Surrogate-model predictions for possibly hypothetical materials (not simulated directly):

ML-HSE gives Ga8GeO14 [Pmc21, orthorhombic] a predicted electronic band gap of 3.7 eV.